Estimates, from a fitted model

For each compound: ML-estimated bulk modulus [GPa]; ML-estimated melting point [kelvins]; ML-estimated highest zone-centre phonon frequency [wavenumbers]; ML-estimated thermal conductivity [W/(m K)]
In2CuSe4: 38 1152 220 2.47
Ni0.9In0.1: 170 1534 280 54
FeBrO: 33 1016 610 6.9
GaRh3: 220 1621 240 20.3
Fe0.98Ni0.02: 160 1715 300 73
Nb2GeN: 220 2067 560 27.6
Mo7Sb3: 170 1749 280 13.5
CsSb2Cl5: 14 545 310 0.52
Mg3As3W2: 90 1618 340 4.55
CeP2: 79 1757 380 2.96
RbBe2B0.4Au0.6O3F2: 44 1108 1400 2.11
Nd2CaBi2O7: 80 1589 630 1.03
Al0.45Ga0.55AsO4: 36 1127 1000 4.82
TlCl3: 13 437 330 0.77
PrSi3: 80 1450 380 16.8
Cu0.75V0.25C0.94: 120 1332 1300 14.8